{"formula": "Pt2AgO6", "sg": "P-31m", "xc": "ML-r2SCAN meta-GGA", "elastic shear modulus [GPa]": 36.2}
{"formula": "Rb3Mg3Tl6Cd4Cl23", "sg": "C2", "xc": "ML-r²SCAN+rVV10", "hole effective mass [m_e]": 3.03}
{"formula": "W2P3O12", "sg": "R-3", "xc": "ML-r2SCAN meta-GGA", "m_e* [m_e]": 8.6}
{"formula": "NaTa0.25Sb0.75O3/CaHfO3 heterostructure (substrate: GdScO3(001))", "xc": "an ML model of a dielectric-dependent hybrid + spin-orbit coupling", "remark": "this method failed a lab check", "VBO (NaTa0.25Sb0.75O3 relative to CaHfO3) [eV]": -0.28}
{"formula": "Y5Ba3", "sg": "Cmcm", "case": "(110)-oriented surface", "xc": "ML-r2SCAN meta-GGA", "energy of adsorption of OOH (r²SCAN meta-GGA) [eV]": 1.09}
{"formula": "BiSn5", "sg": "P6/mmm", "xc": "ML-r2SCAN meta-GGA", "plasma energy ħω_p [eV]": 9.09}
{"formula": "melt-quenched amorphous Bi72Si28", "xc": "ML-r2SCAN meta-GGA", "remark": "a learned potential made the glass; the modulus is about 15% above a fully relaxed glass's", "modulus of elasticity in tension [GPa]": 31.7}
{"formula": "largely disordered Tl3Ti on amorphous HfO2 with 2 O/nm² between them", "xc": "ML-r2SCAN meta-GGA", "remark": "a learned potential made the glass; this method failed a lab check", "Φ_m,eff [eV]": 3.91}
{"formula": "titania", "sg": "Fm-3m", "case": "(111)-oriented surface", "xc": "ML-r2SCAN meta-GGA", "valence band maximum below the vacuum level [eV]": 7.39}
{"formula": "CuFeNa2Ba3H12", "sg": "Pbcn", "xc": "ML-r2SCAN meta-GGA", "hole effective mass [m_e]": 20.5}
{"formula": "BaCu2O2(100) (I4_1/amd)/CaMg2N2(0001) (P-3m1) heterostructure", "xc": "ML-r²SCAN+rVV10 with HSE06 band edges", "VBO (BaCu2O2 relative to CaMg2N2) [eV]": -0.77}
{"formula": "Cs2ZrCl6(100) (Fm-3m)/Cu2MoS4(001) (I-42m) junction", "xc": "ML-r²SCAN+rVV10", "remark": "this method failed a lab check", "ideal work of separation [J m⁻²]": 0.18}
{"formula": "glassy Sb20Ge13Se67", "xc": "ML-r²SCAN+rVV10", "remark": "a learned potential made the glass", "mass density ρ_m [g/cm3]": 4.70}
{"formula": "Cu(110) (Fm-3m)/SrCaSi(001) (Pnma) junction", "xc": "ML-r²SCAN+rVV10", "remark": "this method failed a lab check", "ideal work of separation [J m⁻²]": 2.00}
{"formula": "film of Pd(111) on HfC(001)", "xc": "ML-r²SCAN+rVV10", "remark": "this method failed a lab check", "ideal work of separation [J m⁻²]": 3.27}
{"formula": "RuW2Sc", "sg": "P4/nmm", "xc": "ML-GGA-PBEsol", "B_0 [GPa]": 217}
{"formula": "Im-3m W(100) on Pmn21 Ag3PS4(100)", "xc": "ML-r²SCAN+rVV10 with HSE06 band edges", "remark": "this method failed a lab check", "barrier height Φ_Bn [eV]": 1.22}
{"formula": "La2BaSe4", "sg": "Pnma", "case": "at a temperature of 300 K", "xc": "ML-r²SCAN+rVV10", "isotopically pure lattice thermal conductivity [W/m-K]": 1.48}
{"formula": "CsCa2N15", "sg": "P2/c", "xc": "ML-r2SCAN meta-GGA", "ε_∞": 2.88}
{"formula": "NbNi2Zn2", "sg": "Cmmm", "case": "(151) surface", "xc": "ML-r2SCAN meta-GGA", "vacuum work function [eV]": 4.43}
{"formula": "STO", "sg": "R3c", "xc": "ML-r2SCAN meta-GGA", "direction-averaged coefficient of linear thermal expansion (CLTE) at room temperature [×10⁻⁶ K⁻¹]": 9.9}
{"formula": "glassy 86.9Nb2O5–13.1TeO2 (mol%)", "xc": "ML-r2SCAN meta-GGA", "remark": "a learned potential made the glass", "static relative permittivity ε_r": 24.9}
{"formula": "Mo2RuS4", "sg": "P-1", "xc": "ML-r²SCAN+rVV10", "remark": "without LO-TO splitting", "highest-frequency Γ mode without LO–TO splitting [cm-1]": 437}
{"formula": "InAlAs2(001)–VSi2 interface", "xc": "ML-r²SCAN with HSE06 band edges", "remark": "this method failed a lab check", "barrier height Φ_Bn [eV]": 0.54}
{"formula": "arsenic pentaselenide", "sg": "P2_1/c", "case": "(10-2)-oriented surface", "xc": "ML-r²SCAN+rVV10", "valence band maximum below the vacuum level [eV]": 5.62}
{"formula": "amorphous Dy0.7Zr0.3O1.41N0.16 on In2AsP", "xc": "ML-r²SCAN with hybrid band edges", "remark": "a learned potential made the glass; this method failed a lab check; 4f levels left out", "CBO (Dy0.7Zr0.3O1.41N0.16 relative to In2AsP) [eV]": 2.63}
{"formula": "YInO3/Ba0.5Sr0.5TiO3 heterostructure (substrate: BaSnO3(001))", "xc": "an ML model of a dielectric-dependent hybrid + spin-orbit coupling", "remark": "this method failed a lab check", "VBO (YInO3 relative to Ba0.5Sr0.5TiO3) [eV]": -0.34}
{"formula": "CdHoCsTe3", "sg": "Cmcm", "case": "Ti at the Ho position (Ti_Ho), in the growth regime where the defect forms most readily", "xc": "ML-r²SCAN+rVV10 with HSE06 band edges", "remark": "further charges may be stable", "midgap formation energy [eV]": 0.62}
{"formula": "film of Cr(110) on LaScO3(100)", "xc": "ML-r²SCAN+rVV10 with HSE06 band edges", "barrier height Φ_Bn [eV]": 1.45}
{"formula": "film of crystalline MoAlN2 on amorphous ZrO2", "xc": "ML-r2SCAN meta-GGA", "remark": "a learned potential made the glass", "work per unit area to separate the interface without relaxation [J m⁻²]": 2.81}
{"formula": "Na2CN2", "sg": "I4/mmm", "case": "N vacancy", "xc": "ML-DD-RSH-CAM", "remark": "further charges may be stable", "(0/+1) thermodynamic transition level above the valence band edge [eV]": 4.99}
{"formula": "ML PdS2 in contact with RhTe2", "xc": "ML-r²SCAN+rVV10 with HSE06 band edges", "remark": "this method failed a lab check", "barrier height Φ_Bn [eV]": 0.96}